Surrogate-model predictions

- film of cubic Ar(111) on rhombohedral RbTbSe2(0001): ML-predicted r²SCAN+rVV10 work of separation 0.08 J/m2
- film of fcc Ag(110) on L-Mg2NF(100): ML-predicted r²SCAN+rVV10 (remark: this method failed a lab check: work of separation) work of separation 1.01 J/m2
- film of tetragonal Ta2B(211) on fcc Cu(100): ML-predicted r²SCAN+rVV10 work of separation 3.77 J/m2
- Ag(111) on Ti-ended Ti3SiC2(0001) (312 MAX structure): ML-predicted r²SCAN+rVV10 (remark: this method has passed no lab check, and failed one on pairs that react) work of separation 3.31 J/m2
- Fm-3m Ca(110) on R-3m B6As(01-12): ML-predicted r²SCAN+rVV10 (remark: this method failed a lab check: work of separation) work of separation 2.25 J/m2
- film of hcp Lu(10-10) on rhombohedral KLaO2(10-14): ML-predicted r²SCAN+rVV10 (remark: this method failed a lab check: work of separation) work of separation 1.05 J/m2
- film of cubic ZrRu(111) on cubic TaIr3(111): ML-predicted r²SCAN+rVV10 work of separation 4.61 J/m2
- film of β′-TaRu(101) on cubic CaS(100): ML-predicted r²SCAN+rVV10 (remark: this method failed a lab check: work of separation) work of separation 1.15 J/m2
- film of tetragonal FePt(001) on sulvanite-type Cu3VSe4(110): ML-predicted r²SCAN+rVV10 (remark: this method failed a lab check: work of separation) work of separation 2.32 J/m2
- I4/mmm TiH2(112) on Fm-3m HfO2(111): ML-predicted r²SCAN+rVV10 (remark: this method failed a lab check: work of separation) work of separation 1.7 J/m2
- F-43m NiMnSb(111) on R-3c TeO3(01-12): ML-predicted r²SCAN+rVV10 (remark: this method failed a lab check: work of separation) work of separation 5.36 J/m2
- film of tetragonal Si3Ge(112) [diamond structure (110)] on tetragonal InGaP2(100) [zincblende (110)]: ML-predicted r²SCAN+rVV10 work of separation 2.47 J/m2